Estimates for ideal, clean interfaces

ML-predicted r2SCAN+rVV10 gives tetragonal Pt2Si(100) on top of hexagonal Ti2AlN(0001) a work of separation per unit area of 4.82 J/m².

ML-predicted r2SCAN+rVV10 predicts that TiO2(101) (I4_1/amd) on top of rhombohedral Cs2O(0001) has a work of separation per unit area of 0.45 J/m².

ML-predicted r2SCAN+rVV10 gives cubic NiSi2(110) on top of hexagonal MoN(10-10) a work of separation per unit area of 3 J/m².

ML-predicted r2SCAN+rVV10 gives hexagonal FeSn(0001) on top of W(111) (Im-3m) a work of separation per unit area of 5 J/m².

ML-predicted r2SCAN+rVV10 gives cubic ThN(100) on top of monoclinic MnPS3(001) (remark: this method failed a lab check: work of separation) a work of separation per unit area of 1.41 J/m².

ML-predicted r2SCAN+rVV10 gives I4/mmm Gd2BiO2(103) on I4/mmm Mn2Au(001) a work of separation per unit area of 2.16 J/m².

ML-predicted r2SCAN+rVV10 gives cubic GaAs(100) on top of trigonal Pr2O2Se(01-11) a work of separation per unit area of 0.74 J/m².

ML-predicted r2SCAN+rVV10 predicts that tetragonal IrO2(110) on top of tetragonal TiAl(110) has a work of separation per unit area of 4.72 J/m².

ML-predicted r2SCAN+rVV10 predicts that hexagonal NiAs(10-10) on top of trigonal GeO2(10-10) (remark: this method failed a lab check: work of separation) has a work of separation per unit area of 1.5 J/m².

ML-predicted r2SCAN+rVV10 gives hexagonal YSi2(11-20) on top of tetragonal YPO4(100) (remark: this method failed a lab check: work of separation) a work of separation per unit area of 0.54 J/m².

ML-predicted r2SCAN+rVV10 predicts that hexagonal Pt2Si3(10-10) on top of cubic Ta3Al2C(110) has a work of separation per unit area of 3.49 J/m².

ML-predicted r2SCAN+rVV10 predicts that orthorhombic FeAl3Si2(001) on top of tetragonal AgGaS2(101) (remark: this method failed a lab check: work of separation) has a work of separation per unit area of 1.78 J/m².